| compound | functional | remark | Ec − EF at the interface [eV] |
|---|---|---|---|
| ScAu on 4H-SiC(000-1) | ML-r2SCAN with HSE06 band edges | this method failed a lab check | 1.5 |
| TiRu on 6H-SiC(000-1) | ML-r2SCAN with HSE06 band edges | this method failed a lab check | 1.5 |
| interface between HfSn and 4H-SiC (0001) | ML-r2SCAN with HSE06 band edges | this method failed a lab check | 1.0 |
| La3In on AlN(000-1) | ML-r2SCAN with HSE06 band edges | this method failed a lab check | 2.3 |
| ZrW2 on GaN(0001) | ML-r2SCAN with HSE06 band edges | this method failed a lab check | 0.7 |
| interface between ZrVSi and SiGe (110) | ML-r2SCAN with HSE06 band edges | this method failed a lab check | 0.6 |
| interface between BeCu and AlGaN₂ (101̄0) | ML-r2SCAN with HSE06 band edges | this method failed a lab check | 1.8 |
| interface between Ti₃Pd₅ and BAs (110) | ML-r2SCAN with HSE06 band edges | this method failed a lab check | 1.4 |
| interface between Zr₃Ir and O-terminated diamond (111) | ML-r2SCAN with HSE06 band edges | this method failed a lab check | 3.8 |
| interface between YGa₂ and Si (110), with Li segregated at the interface | ML-r2SCAN with HSE06 band edges | this method failed a lab check | 0.4 |
| interface between CuSe₂ and c-BN (001) | ML-r2SCAN with HSE06 band edges | this method failed a lab check | 3.6 |
| interface between TaRh₃ and O-terminated diamond (001) | ML-r2SCAN with HSE06 band edges | this method failed a lab check | 3.2 |
| interface between ZrRuSi and Si (001) | ML-r2SCAN with HSE06 band edges | this method failed a lab check | 0.3 |
| Pt2Ge on Ga2AsP(001) | ML-r2SCAN with HSE06 band edges | this method failed a lab check | 1.2 |
| NiBi2 on Cd2SeTe(001) | ML-r2SCAN with HSE06 band edges | this method failed a lab check | 0.1 |
| interface between V₂C and β-Ga₂O₃ (001) | ML-r2SCAN with HSE06 band edges | this method failed a lab check | 0.1 |
| interface between Zr₅Te₄ and β-Ga₂O₃ (100) | ML-r2SCAN with HSE06 band edges | this method failed a lab check | 0.1 |
| interface between Y₅Si₃ and ZnO (0001̄) | ML-r2SCAN with HSE06 band edges | this method failed a lab check | 0.0 |
| interface between AuCu₃ and AlGaN₂ (0001) | ML-r2SCAN with HSE06 band edges | this method failed a lab check | 1.8 |
| interface between RhBi and β-Ga₂O₃ (100) | ML-r2SCAN with HSE06 band edges | this method failed a lab check | 0.6 |
| interface between V₃Ir and GaN (0001̄) | ML-r2SCAN with HSE06 band edges | this method failed a lab check | 1.1 |
| interface between VSb₂ and InP (001) | ML-r2SCAN with HSE06 band edges | this method failed a lab check | 0.4 |
| PtCoO2 on Ge(110) | ML-r2SCAN with HSE06 band edges | this method failed a lab check | 0.3 |
| interface between LaCu₂ and Ge (111) | ML-r2SCAN with HSE06 band edges | this method failed a lab check | 0.4 |
| interface between Ta₂Si and AlN (0001) | ML-r2SCAN with HSE06 band edges | this method failed a lab check | 2.2 |
| TiGe2 on 6H-SiC(000-1) | ML-r2SCAN with HSE06 band edges | this method failed a lab check | 1.0 |
| interface between FePt and N-terminated diamond (111) | ML-r2SCAN with HSE06 band edges | this method failed a lab check | 1.2 |
| interface between Ni₂P and Si (111) | ML-r2SCAN with HSE06 band edges | this method failed a lab check | 0.5 |
| interface between Ti₂Cu₃ and GaN (0001) | ML-r2SCAN with HSE06 band edges | this method failed a lab check | 0.6 |
| interface between YNi₃ and 3C-SiC (110) | ML-r2SCAN with HSE06 band edges | this method failed a lab check | 0.6 |
| Mg2Au on Si(111) | ML-r2SCAN with HSE06 band edges | this method failed a lab check | 0.6 |
| interface between Sc₃FeC₄ and CdZnTe₂ (001) | ML-r2SCAN with HSE06 band edges | this method failed a lab check | 0.4 |